# Estimates from a network trained on simulations for real and hypothetical materials (not first-principles results)

Compound & Theory & Remark & Unrelaxed work of separation [J/m²] \\
\hline
largely disordered Al3Ni on amorphous Al2O3 & ML-DFT (r2SCAN) & a learned potential made the glass & 1.80 \\
crystalline Sn₃Nb on top of a-Al₂O₃ & ML-DFT (r2SCAN) & a learned potential made the glass & 0.57 \\
Cu₃Tc on top of a-SiO₂ & ML-DFT (r2SCAN) & a learned potential made the glass & 0.49 \\
MoTa on top of a-Al₂O₃, interfacial oxygen 2 nm⁻² & ML-DFT (r2SCAN) & a learned potential made the glass & 2.42 \\
MoV on top of a-SiO₂ & ML-DFT (r2SCAN) & a learned potential made the glass & 2.03 \\
HfTl on top of a-Al₂O₃, interfacial oxygen 7 nm⁻² & ML-DFT (r2SCAN) & a learned potential made the glass & 2.87 \\
largely disordered PbPd on amorphous Al2O3 with 7 O/nm² between them & ML-DFT (r2SCAN) & a learned potential made the glass & 2.30 \\
Rh₃Mo on top of a-Al₂O₃, interfacial oxygen 4.5 nm⁻² & ML-DFT (r2SCAN) & a learned potential made the glass & 2.01 \\
crystalline Mn on top of a-ZrO₂, interfacial oxygen 4.5 nm⁻² & ML-DFT (r2SCAN) & a learned potential made the glass & 2.87 \\
largely disordered W₃La on top of a-Al₂O₃ & ML-DFT (r2SCAN) & a learned potential made the glass & 3.42 \\
crystalline Zr3TaN4 on amorphous ZrO2 & ML-DFT (r2SCAN) & a learned potential made the glass & 1.98 \\
crystalline PtV on amorphous ZrO2 & ML-DFT (r2SCAN) & a learned potential made the glass & 3.39 \\
W3Mo on amorphous HfSiO4 & ML-DFT (r2SCAN) & a learned potential made the glass & 1.81 \\
CaZr on top of a-HfO₂ & ML-DFT (r2SCAN) & a learned potential made the glass & 3.03 \\
HfCa on top of a-ZrO₂ & ML-DFT (r2SCAN) & a learned potential made the glass & 3.48 \\
crystalline TiVN₂ on top of a-Al₂O₃, interfacial oxygen 4.5 nm⁻² & ML-DFT (r2SCAN) & a learned potential made the glass & 3.35 \\
crystalline Re₃Al on top of a-HfO₂ & ML-DFT (r2SCAN) & a learned potential made the glass & 2.44 \\
AuZr on top of a-HfO₂ & ML-DFT (r2SCAN) & a learned potential made the glass & 3.03 \\
largely disordered Al₃Ti on top of a-HfO₂ & ML-DFT (r2SCAN) & a learned potential made the glass & 2.27 \\
crystalline W₃MoN₄ on top of a-HfO₂, interfacial oxygen 2 nm⁻² & ML-DFT (r2SCAN) & a learned potential made the glass & 3.30 \\
CoMg on amorphous ZrO2 & ML-DFT (r2SCAN) & a learned potential made the glass & 1.99 \\
GaPt on top of a-ZrO₂ & ML-DFT (r2SCAN) & a learned potential made the glass & 1.25 \\
W₃Ta on top of a-Al₂O₃, interfacial oxygen 7 nm⁻² & ML-DFT (r2SCAN) & a learned potential made the glass & 1.95 \\
Nb₃Fe on top of a-ZrO₂ & ML-DFT (r2SCAN) & a learned potential made the glass & 3.34 \\
crystalline MoPtC2 on amorphous ZrO2 with 2 O/nm² between them & ML-DFT (r2SCAN) & a learned potential made the glass & 2.94 \\
Nb₃Zr on top of a-SiO₂ & ML-DFT (r2SCAN) & a learned potential made the glass & 2.57 \\
crystalline HfLu on top of a-ZrO₂ & ML-DFT (r2SCAN) & a learned potential made the glass & 5.09 \\
W3Al on amorphous HfO2 & ML-DFT (r2SCAN) & a learned potential made the glass & 2.55 \\
crystalline Mo₃SnN₄ on top of a-ZrO₂, interfacial oxygen 4.5 nm⁻² & ML-DFT (r2SCAN) & a learned potential made the glass & 3.59 \\
Fe₃Ni on top of a-SiO₂ & ML-DFT (r2SCAN) & a learned potential made the glass & 1.25 \\
Re₃Nb on top of a-Al₂O₃ & ML-DFT (r2SCAN) & a learned potential made the glass & 2.61 \\
crystalline WZrN₂ on top of a-ZrO₂, interfacial oxygen 7 nm⁻² & ML-DFT (r2SCAN) & a learned potential made the glass & 4.32 \\